Machine-learning estimates for real and hypothetical materials.

Formula, Functional, Remark, Result
In0.0625Al0.9375As0.625Sb0.375/Al0.9375Ga0.0625Sb on In0.5Ga0.5Sb(001), ML-HSE06+SOC, this method failed a lab check, valence band discontinuity ΔEv (positive if higher in In₀.₀₆₂₅Al₀.₉₃₇₅As₀.₆₂₅Sb₀.₃₇₅) -0.05 eV
Si₀.₃₁₂₅Ge₀.₆₈₇₅/In₀.₉₃₇₅Ga₀.₀₆₂₅P on a (001) Si₀.₄₃₇₅Ge₀.₅₆₂₅ substrate, ML-HSE06+SOC, this method failed a lab check, valence band discontinuity ΔEv (positive if higher in Si₀.₃₁₂₅Ge₀.₆₈₇₅) 0.51 eV